# Properties predicted by machine learning for possibly hypothetical materials (not simulated directly)

When the interface between Mg(0001) and CuAl2-type Ta<sub>2</sub>Si(112) is calculated with ML-r²SCAN+rVV10 (remark: this method failed a lab check), the work of separation W<sub>sep</sub> is 2.34 J/m2.

When the interface between Ag(111) and Zr-terminated orthorhombic perovskite-type CaZrO<sub>3</sub>(010) is calculated with ML-r²SCAN+rVV10 (remark: this method failed a lab check), the work of separation W<sub>sep</sub> is 0.90 J/m2.

We ran ML-r²SCAN+rVV10 on the interface between Os(0001) and Mn5Si3-type Ti<sub>5</sub>Si<sub>3</sub>(10−10) (remark: this method failed a lab check) and found that its work of separation W<sub>sep</sub> is 5.09 J/m2.

We ran ML-r²SCAN+rVV10 on the interface between Cd(0001) and Si<sub>3</sub>N<sub>4</sub>(0001) (β-silicon nitride type) (remark: this method failed a lab check) and found that its work of separation W<sub>sep</sub> is 0.79 J/m2.

We ran ML-r²SCAN+rVV10 on the interface between AgMg(110) and Ga<sub>2</sub>O<sub>3</sub>(100) (β-gallia type) (remark: this method failed a lab check) and found that its work of separation W<sub>sep</sub> is 1.01 J/m2.

We ran ML-r²SCAN+rVV10 on the interface between TiAl(101) and Ti-terminated tetragonal perovskite-type PbTiO<sub>3</sub>(100) (remark: this method failed a lab check) and found that its work of separation W<sub>sep</sub> is 2.01 J/m2.

We ran ML-r²SCAN+rVV10 on the interface between Pb(001) and rock salt-type TiN(001) (remark: this method failed a lab check) and found that its work of separation W<sub>sep</sub> is 0.84 J/m2.

We ran ML-r²SCAN+rVV10 on the interface between Ru(0001) and ζ-Fe2N-type Mo<sub>2</sub>C(101) (remark: this method failed a lab check) and found that its work of separation W<sub>sep</sub> is 4.55 J/m2.

When the interface between Zr(0001) and cuprite-type Cu<sub>2</sub>O(111) is calculated with ML-r²SCAN+rVV10 (remark: this method failed a lab check), the work of separation W<sub>sep</sub> is 4.53 J/m2.

We ran ML-r²SCAN+rVV10 on Ru(0001) on NaTaO3(120) (orthorhombic perovskite structure) (remark: this method failed a lab check) and found that its work of separation W<sub>sep</sub> is 1.16 J/m2.

We ran ML-r²SCAN+rVV10 on the interface between Ir(001) and WC-terminated ζ-Fe2N-type W<sub>2</sub>C(110) (remark: this method failed a lab check) and found that its work of separation W<sub>sep</sub> is 5.40 J/m2.

We ran ML-r²SCAN+rVV10 on the interface between Bi(0001) and Li-terminated γ-LiAlO2-type LiAlO<sub>2</sub>(101) (remark: this method failed a lab check) and found that its work of separation W<sub>sep</sub> is 0.25 J/m2.